In place of calculations or measurements, all entries below give a machine-learned model's estimate of what the named method would yield. Some random noise has been added.

Estimated HSE06 total binding energy for a complex of one vacancy and one Bi and three Sb on adjoining lattice sites in silicon (remark: all defects neutral): about 6.45 eV.
For the interfacial dopant segregation energy for an interstitial Al atom at the plane of contact between titanium aluminide (L10) and silicon (100) (remark: an idealized interface), the estimated r2SCAN value is about -2.25 eV.
Entry for the Pd$_\text{i}$-W$_\text{i}$ associate in zinc blende BN: estimated HSE06 binding energy (positive if they attract) (between neutral defects) = about 3.2 eV.
The estimated r2SCAN number for the segregation energy (best interface site versus semiconductor bulk, negative values favour pile-up) of an extra N atom between lattice sites at the interface of Er3Si5 on silicon (110) (remark: an idealized interface) is -2.27 eV.
Checked the estimated r2SCAN interfacial work of separation (both surfaces relaxed, impurity retained by the one that binds it more strongly) for the lithium (110)/tantalum hemicarbide (0001) (anti-CdI2 type) interface after the addition of H at a dose of 4.6e14 cm^-2 (remark: not checked against measurements) and got about 1.8 J/m².
Density functional theory with estimated r2SCAN puts the segregation energy per atom (most stable interface position minus a position inside the semiconductor) for the O interstitial at the plane of contact between platinum and germanium (100) (remark: an idealized interface) at about -0.6 eV.
For a single Hf interstitial at the boundary between germanium (111) and a film of zirconium digermanide (remark: an idealized interface), the estimated r2SCAN interfacial segregation energy is -2.5 eV.
The estimated r2SCAN prediction for the minimum segregation energy (interface minus semiconductor interior, at the most favourable site) of substitutional Zn on the Si site located at the silicon (100)/a-B0.9Hf0.1O1.55 boundary (remark: an idealized interface; a learned potential made the glass) is about -0.7 eV.
For the binding energy (positive if they attract) (between neutral defects) of silver replacing aluminum adjacent to selenium replacing oxygen (Ag_{Al}–Se_{O}) in alpha-Al2O3, estimated HSE06 yields 1.8 eV.
System: a defect pair of Ag at an interstitial site and Al at an interstitial site in Se1 Zn1; functional: estimated HSE06; binding energy of the complex for neutral pair from neutral constituents (positive if bound): about 0.83 eV.
Within estimated r2SCAN, the interface segregation energy (lowest-energy interface site minus semiconductor bulk site) for the Nb interstitial at the buried interface of titanium-covered germanium (110) (remark: an idealized interface) comes to -3.5 eV.
Checked the estimated HSE06 E_bind (neutral defects, > 0 is attractive) for Be(Al)-S(O) in theta-aluminium oxide and got about 1.81 eV.
If you need the interfacial segregation energy (energy at the preferred interface site, taking the semiconductor interior as zero) for the tungsten digermanide/silicon (100) heterointerface hosting an interstitial Pd atom (remark: an idealized interface), estimated r2SCAN gives about -1.73 eV.
